A fitted model's guesses for known or invented materials (not first-principles results)

NbAuF6 (P-1), (011) surface, from the bulk band edges
functional: ML-HSE06
ionization potential: 8.44 eV